{"compound": "Cr2CoRu2RhSe8", "space_group": "Cm", "method": "ML-r²SCAN", "bulk modulus [GPa]": 86}
{"compound": "Fr10Tl3Sn2As7", "space_group": "Pna2_1, orthorhombic", "method": "ML-r2SCAN+rVV10", "bulk modulus [GPa]": 15.2}